A fitted model's guesses.

V–AlGaN2(000-1) interface by ML-DFT (r2SCAN) => interface energy -0.58 J/m²
aluminum tantalate (AlTaO4) (space group P2/c), (111) surface, from the bulk band edges by ML-DFT (r2SCAN) => ionization energy 7.88 eV